At the ML-r²SCAN+rVV10 level, amorphous SiH (atomic ratio Si:H = 68:32, 2.246 g/cm3) (remark: a learned potential made the glass) shows an E of 94 GPa.
At the ML-r²SCAN+rVV10 level, amorphous B53N27Si20 oxide (remark: a learned potential made the glass) shows an E of 40.3 GPa.
According to ML-r²SCAN+rVV10, amorphous Ga13Te87 (remark: a learned potential made the glass) has an E of 20.4 GPa.
According to ML-r²SCAN+rVV10, amorphous Ge–Sb–Se–S (27 at.% Ge, 20 at.% Sb, 14 at.% Se and 39 at.% S) (remark: a learned potential made the glass) has an E of 24.3 GPa.
According to ML-r²SCAN+rVV10, amorphous silicon aluminum barium oxynitride (Si$_{0.82}$Al$_{0.1}$Ba$_{0.08}$O$_{0.197}$N$_{1.115}$) (remark: a learned potential made the glass) has an E of 189 GPa.
At the ML-r²SCAN+rVV10 level, amorphous TaLaBiO$_{x}$ (Ta:La:Bi = 83:13:4) (remark: a learned potential made the glass) shows an E of 86 GPa.
According to ML-r²SCAN+rVV10, amorphous SiAlWO$_{x}$ (Si:Al:W = 78:12:10) (remark: a learned potential made the glass) has an E of 61 GPa.
At the ML-r²SCAN+rVV10 level, amorphous Zr93La7 oxide (remark: a learned potential made the glass) shows an E of 135 GPa.
According to ML-r²SCAN+rVV10, amorphous La83Si17 oxide (remark: a learned potential made the glass) has an E of 78 GPa.
According to ML-r²SCAN+rVV10, amorphous Ge–Te–Se (43 at.% Ge, 30 at.% Te and 27 at.% Se) (remark: a learned potential made the glass) has an E of 24.9 GPa.
According to ML-r²SCAN+rVV10, amorphous Ti56Te28Nb10Ta6 oxide (remark: a learned potential made the glass) has an E of 82 GPa.
According to ML-r²SCAN+rVV10, amorphous SiHfO$_{x}$ (Si:Hf = 73:27) (remark: a learned potential made the glass) has an E of 72 GPa.
At the ML-r²SCAN+rVV10 level, amorphous Ca–In–Te–S (27 at.% Ca, 25 at.% In, 44 at.% Te and 4 at.% S) (remark: a learned potential made the glass) shows an E of 32.8 GPa.
According to ML-r²SCAN+rVV10, amorphous Zn–B–H (36 at.% Zn, 38 at.% B and 26 at.% H, 2.085 g/cm3) (remark: a learned potential made the glass) has an E of 127 GPa.
At the ML-r²SCAN+rVV10 level, amorphous Zr$_{0.7}$P$_{0.3}$O$_{x}$ (remark: a learned potential made the glass) shows an E of 99 GPa.
At the ML-r²SCAN level, amorphous Cu–Zr (66 at.% Cu and 34 at.% Zr) (remark: a learned potential made the glass; the modulus is about 15% above a fully relaxed glass's) shows an E of 88 GPa.
At the ML-r²SCAN level, amorphous Co–B–P (85 at.% Co, 8 at.% B and 7 at.% P) (remark: a learned potential made the glass; the modulus is about 15% above a fully relaxed glass's) shows an E of 160 GPa.
At the ML-r²SCAN+rVV10 level, amorphous W$_{0.73}$Nb$_{0.27}$O$_{x}$ (remark: a learned potential made the glass) shows an E of 40.4 GPa.
According to ML-r²SCAN+rVV10, amorphous silicon-carbon (63 at.% Si and 37 at.% C, 2.627 g/cm3) (remark: a learned potential made the glass) has an E of 203 GPa.
According to ML-r²SCAN+rVV10, amorphous Sr61Si33Zr6 oxide (remark: a learned potential made the glass) has an E of 63 GPa.
At the ML-r²SCAN+rVV10 level, amorphous Sn$_{0.56}$In$_{0.24}$Al$_{0.2}$O$_{x}$ (remark: a learned potential made the glass) shows an E of 130 GPa.
At the ML-r²SCAN+rVV10 level, amorphous Si52C19H15N14 at 2.152 g/cm³ (remark: a learned potential made the glass) shows an E of 114 GPa.
At the ML-r²SCAN+rVV10 level, amorphous Ti–C–H (56 at.% Ti, 40 at.% C and 4 at.% H, 2.360 g/cm3) (remark: a learned potential made the glass) shows an E of 215 GPa.
At the ML-r²SCAN+rVV10 level, amorphous indium zinc tin oxide (Zn/(In+Zn+Sn) = 0.23, Sn/(In+Zn+Sn) = 0.18) (remark: a learned potential made the glass) shows an E of 110 GPa.
At the ML-r²SCAN+rVV10 level, amorphous Si38Ir41H21 at 2.411 g/cm³ (remark: a learned potential made the glass) shows an E of 151 GPa.
At the ML-r²SCAN+rVV10 level, amorphous La98B2 oxide (remark: a learned potential made the glass) shows an E of 75 GPa.
According to ML-r²SCAN+rVV10, amorphous Al$_{0.66}$Ta$_{0.34}$O$_{x}$ (remark: a learned potential made the glass) has an E of 128 GPa.
According to ML-r²SCAN+rVV10, amorphous Zr89Zn11 oxynitride with 30% N (remark: a learned potential made the glass) has an E of 144 GPa.
At the ML-r²SCAN+rVV10 level, amorphous Ga$_{0.52}$Ge$_{0.31}$W$_{0.17}$O$_{x}$ (remark: a learned potential made the glass) shows an E of 62 GPa.
At the ML-r²SCAN+rVV10 level, amorphous Sn–As–Sb (47 at.% Sn, 28 at.% As and 25 at.% Sb) (remark: a learned potential made the glass) shows an E of 40.4 GPa.
At the ML-r²SCAN+rVV10 level, amorphous Ge–Si–Sb–Te (17 at.% Ge, 6 at.% Si, 11 at.% Sb and 66 at.% Te) (remark: a learned potential made the glass) shows an E of 20.3 GPa.
According to ML-r²SCAN+rVV10, amorphous La40Mo38P22 oxide (remark: a learned potential made the glass) has an E of 53 GPa.